Task: estimate the ML-r2SCAN result for LiGaBr₄ (lithium gallium bromide) [P2₁/c].
Answer: total (electronic + ionic) dielectric constant 6.40

Q: What does ML-r2SCAN+U and HSE06 give for Sr2MnZrO6 [Fm-3m]?
A: The total (electronic + ionic) dielectric constant is 31.9.

Q: What does ML-r2SCAN+U and HSE06 give for Ag₂CuGaO₄ (silver copper gallium oxide) [P2/m]?
A: The total (electronic + ionic) dielectric constant is 11.9.

Task: estimate the ML-r2SCAN result for ZnP₂I [P2₁/c].
Answer: total (electronic + ionic) dielectric constant 9.3

Q: What does ML-r2SCAN+U+rVV10 and HSE06 give for KIn₂PuI₆ (potassium indium plutonium iodide) [R3]?
A: The total (electronic + ionic) dielectric constant is 10.7.

Task: estimate the ML-r2SCAN result for EuP₆N₁₂H₄ [Fmm2].
Answer: total (electronic + ionic) dielectric constant 8.4

Task: estimate the ML-r2SCAN+U and HSE06 result for PbNiTeO₆ [P-31c].
Answer: total (electronic + ionic) dielectric constant 12.0

Q: What does ML-r2SCAN and r2SCAN+rVV10 give for ZnIn2SiP4 [I-42m]?
A: The total (electronic + ionic) dielectric constant is 12.0.

Q: What does ML-r2SCAN+U, with HSE06's ε∞ give for Y₂₅FeO₃₉ (yttrium iron oxide) [P1]?
A: The total (electronic + ionic) dielectric constant is 13.4.

Task: estimate the ML-r2SCAN result for CaRhAgH₆ (calcium rhodium silver hydride) [F-43m].
Answer: total (electronic + ionic) dielectric constant 12.8

Q: What does ML-r2SCAN give for Zr2O3(HfO3) [P21]?
A: The total (electronic + ionic) dielectric constant is 22.1.

Q: What does ML-r2SCAN+U and HSE06 give for Na₃Tl₃CoF₈ (sodium thallium cobalt fluoride) [Fm-3m]?
A: The total (electronic + ionic) dielectric constant is 16.1.

Q: What does ML-r2SCAN+U and HSE06 give for RaMnO₃ (radium manganese oxide) [P6₃/mmc]?
A: The total (electronic + ionic) dielectric constant is 19.6.

Task: estimate the ML-r2SCAN+U result for Mg₁₀Mn₃O₁₆ (magnesium manganese oxide) [Pmmm].
Answer: total (electronic + ionic) dielectric constant 10.1

Task: estimate the ML-r2SCAN and r2SCAN+rVV10 result for BaSnS₂ (barium tin sulfide) [P2₁/c].
Answer: total (electronic + ionic) dielectric constant 15.9

Q: What does ML-r2SCAN and r2SCAN+rVV10 give for KLaGeSe₄ [P2₁]?
A: The total (electronic + ionic) dielectric constant is 10.7.

Q: What does ML-r2SCANh give for Sr(N3)2 [Fddd]?
A: The total (electronic + ionic) dielectric constant is 6.24.

Task: estimate the ML-r2SCANh result for NaBa3Ti5Ta3O21 [Cmc21].
Answer: total (electronic + ionic) dielectric constant 82

Task: estimate the ML-r2SCAN and r2SCAN+rVV10 result for CuRhSnS4 [Imma].
Answer: total (electronic + ionic) dielectric constant 14.3

Task: estimate the ML-HSEsol result for CuZn₂GaSe₄ (copper zinc gallium selenide) [I-42m].
Answer: total (electronic + ionic) dielectric constant 9.5

Task: estimate the ML-r2SCAN+U and HSE06 result for Rb₃Ca₂UO₆ (rubidium calcium uranium oxide) [C2/m].
Answer: total (electronic + ionic) dielectric constant 11.8

Q: What does ML-r2SCAN+U+rVV10, with HSE06's ε∞ give for MnMoSO₆ [P2₁2₁2]?
A: The total (electronic + ionic) dielectric constant is 9.7.

Q: What does ML-r2SCAN give for LaLuIn2N4 [Cmmm]?
A: The total (electronic + ionic) dielectric constant is 58.2.

Task: estimate the ML-r2SCAN result for Rb3Eu(BO3)2 [Pnnm].
Answer: total (electronic + ionic) dielectric constant 9.6

Q: What does ML-r2SCAN give for Sc4Al4SiGeTe8 [P63mc]?
A: The total (electronic + ionic) dielectric constant is 16.5.

Task: estimate the ML-r2SCAN result for Sr2Ga3H2F11 [I4/mmm].
Answer: total (electronic + ionic) dielectric constant 9.4

Q: What does ML-r2SCAN+U+rVV10 and HSE06 give for CsTlUBr₆ (cesium thallium uranium bromide) [P-31c]?
A: The total (electronic + ionic) dielectric constant is 6.9.

Q: What does ML-HSEsol give for Ga₄SiS₄ [Pa-3]?
A: The total (electronic + ionic) dielectric constant is 9.9.

Task: estimate the ML-r2SCAN and r2SCAN+rVV10 result for Sr3Th2N4F2 [P-1].
Answer: total (electronic + ionic) dielectric constant 22.1

Q: What does ML-r2SCAN give for Li(H2SO3)(HSO3) [Pc]?
A: The total (electronic + ionic) dielectric constant is 5.48.

Q: What does ML-r2SCAN give for Ca₂H₃Cl [P-3m1]?
A: The total (electronic + ionic) dielectric constant is 12.8.

Q: What does ML-r2SCAN give for AgZnInF₆ (silver zinc indium fluoride) [P-31c]?
A: The total (electronic + ionic) dielectric constant is 6.41.